Values estimated by a neural network for possibly hypothetical materials (not simulated directly)

Task: estimate the ML-r2SCAN with spin–orbit coupling result for FrYNb2O7 (space group P4/mmm, #123).
Answer: conduction spin splitting coefficient α 0.0000 eV Å

Q: What does ML-r2SCAN with spin–orbit coupling give for FrDySe2 (space group R-3m, #166)?
A: The conduction spin splitting coefficient α is 0.0000 eV Å.

Task: estimate the ML-r2SCAN with spin–orbit coupling result for Sr8As3SbBr4 (space group Cm).
Answer: conduction spin splitting coefficient α 0.0841 eV Å

Task: estimate the ML-r2SCAN with spin–orbit coupling result for Mg2ZrO4 (space group Imma, #74).
Answer: conduction spin splitting coefficient α 0.0000 eV Å

Task: estimate the ML-r2SCAN with spin–orbit coupling result for Cs2BeH4 (space group Pnma, #62).
Answer: conduction spin splitting coefficient α 0.0000 eV Å

Q: What does ML-r2SCAN with spin–orbit coupling give for Na2AcSb2OF13 (space group Pnma, #62)?
A: The conduction spin splitting coefficient α is 0.0000 eV Å.

Q: What does ML-r2SCAN with spin–orbit coupling give for AsSiSe (space group C2/m, #12)?
A: The conduction spin splitting coefficient α is 0.0000 eV Å.

Q: What does ML-r2SCAN with spin–orbit coupling give for CsRb(GaF4)2 (space group R-3m, #166)?
A: The conduction spin splitting coefficient α is 0.0000 eV Å.